These calculated values have been blurred a little, so none is exact

- monoclinic HfO2, S substituting for O immediately neighbouring Lu on the Hf sublattice: approximate HSE06 (remark: a level of Lu_Hf–S_O may be missing) stabilization energy of the pair in Lu_Hf(-1) + S_O(+2) → Lu_Hf–S_O(+1) 0.5 eV
- 4H-SiC (P63mc), Ga on Si's site next to P on C's site: approximate HSE06 binding energy of the complex formed via Ga_Si(-1) + P_C(+1) → Ga_Si–P_C(0) 0.55 eV